Surrogate-model predictions

We ran ML-estimated HSE06 on a pair made of gallium substituting for oxygen and zirconium substituting for silicon in alpha-quartz SiO2 (remark: shallow levels aren't counted) and found that its (1+/0) thermodynamic transition level above the valence band edge is 3.95 eV. We ran surrogate HSE06 on a pair made of aluminum substituting for silicon and arsenic substituting for silicon in beta-Si3N4 and found that its association energy (Al(Si)¹⁻ + As(Si)¹⁻ ⇌ (Al(Si)-As(Si))²⁻, > 0 is attractive) is -0.39 eV. When a pair made of carbon substituting for yttrium and the oxygen vacancy in cubic Y2O3 in Ia-3, No. 206 is calculated with ML-estimated HSE06, the association energy (C(Y)¹⁻ + V(O)¹⁺ ⇌ (C(Y)-V(O))⁰, > 0 is attractive) is 1.71 eV. We ran ML-estimated HSE06 on a pair made of phosphorus substituting for gallium and a potassium interstitial in beta-Ga2O3 in C2/m, No. 12 and found that its association energy (P(Ga)⁰ + K(i)¹⁺ ⇌ (P(Ga)-K(i))¹⁺, > 0 is attractive) is 0.33 eV. When P on Si's site next to Ti on Zr's site in ZrSiO4 in I41/amd is calculated with surrogate HSE06, the association energy (P(Si)¹⁻ + Ti(Zr)²⁻ ⇌ (P(Si)-Ti(Zr))³⁻, > 0 is attractive) is -0.03 eV. We ran surrogate HSE06 on a pair made of a ruthenium substitutional and an iron interstitial in Ge-I (remark: shallow levels aren't counted) and found that its (1+/0) thermodynamic transition level above the valence band edge is 0.47 eV. We ran surrogate r2SCAN on Cr migration by the interstitial mechanism in SiGe in F-43m (ordered zinc-blende, charge 0) and found that its migration barrier is 1.03 eV. We ran surrogate HSE06 on Hf on In's site next to interstitial Be in InGaZnO4 in P2/m (an ordered alloy) and found that its association energy (Hf(In)¹⁺ + Be(i)²⁺ ⇌ (Hf(In)-Be(i))³⁺, > 0 is attractive) is -0.54 eV. We ran ML-predicted HSE06 on In on Hf's site next to interstitial F in HfO2 in Pca21 (remark: shallow levels aren't counted) and found that its (1−/2−) thermodynamic transition level above the valence band edge is 1.48 eV. We ran ML-predicted HSE06 on a pair made of selenium substituting for oxygen and a sodium interstitial in theta-Al2O3 (remark: shallow levels aren't counted) and found that its (2+/1+) thermodynamic transition level below the conduction band edge is 5.63 eV. We ran ML-HSE06 on a pair made of silicon substituting for gallium and a lithium interstitial in zinc blende GaP in F-43m, No. 216 (remark: shallow levels aren't counted) and found that its (2+/0) thermodynamic transition level above the valence band edge is 2.11 eV. We ran surrogate HSE06 on interstitial nitrogen diffusion in fluorite-type CaF2 in Fm-3m, No. 225 (net charge 0) and found that its migration barrier is 0.65 eV. When Te on C's site next to interstitial Li in C in Fd-3m is calculated with surrogate HSE06 (remark: shallow levels aren't counted), the (0/1−) thermodynamic transition level above the valence band edge is 4.82 eV. When a pair made of fluorine substituting for carbon and magnesium substituting for silicon in 4H-SiC is calculated with ML-predicted HSE06, the association energy (F(C)³⁺ + Mg(Si)²⁻ ⇌ (F(C)-Mg(Si))¹⁺, > 0 is attractive) is 4.32 eV. When a pair made of barium substituting for tungsten and zirconium substituting for tungsten in 2H-WSe2 is calculated with ML-predicted HSE06, the association energy (Ba(W)¹⁺ + Zr(W)⁰ ⇌ (Ba(W)-Zr(W))¹⁺, > 0 is attractive) is 1.08 eV. We ran ML-predicted HSE06 on B on In's site next to Y on In's site in zinc-blende InP in F-43m and found that its association energy (B(In)⁰ + Y(In)⁰ ⇌ (B(In)-Y(In))⁰, > 0 is attractive) is 0.12 eV. When In on Zn's site next to interstitial vanadium (V, which isn't a vacancy) in wurtzite ZnO in P63mc is calculated with ML-predicted HSE06, the association energy (In(Zn)¹⁺ + vanadium(i)²⁺ ⇌ (In(Zn)-vanadium(i))³⁺, > 0 is attractive) is -1.04 eV. When interstitial nitrogen diffusion in zinc blende AlAs in F-43m, No. 216 (singly positive) is calculated with surrogate HSE06, the migration barrier is 1.77 eV. When an aluminum divacancy in wurtzite AlN is calculated with ML-HSE06 (remark: shallow levels aren't counted), the (3−/4−) thermodynamic transition level above the valence band edge is 3.29 eV. When a pair made of carbon substituting for gallium and a vanadium interstitial in wurtzite GaN is calculated with surrogate HSE06 (remark: shallow levels aren't counted), the (1+/0) thermodynamic transition level below the conduction band edge is 0.28 eV. We ran estimated HSE06 on a pair made of nickel substituting for silicon and the nitrogen vacancy in sinoite (Si2N2O) and found that its association energy (Ni(Si)¹⁻ + V(N)¹⁺ ⇌ (Ni(Si)-V(N))⁰, > 0 is attractive) is 2.91 eV. We ran estimated HSE06 on Li on Hf's site next to Si on Zr's site in HfZrO4 in Pc (an ordered alloy) and found that its association energy (Li(Hf)⁰ + Si(Zr)¹⁺ ⇌ (Li(Hf)-Si(Zr))¹⁺, > 0 is attractive) is 1.06 eV. When Cu on Be's site next to Nb on Be's site in wurtzite BeO in P63mc is calculated with surrogate HSE06, the association energy (neutral pair from neutral constituents, > 0 is attractive) is 3.87 eV. When Mo on Ge's site next to interstitial H in rutile GeO2 in P42/mnm is calculated with ML-HSE06 (remark: shallow levels aren't counted), the (3+/2+) thermodynamic transition level above the valence band edge is 1.92 eV.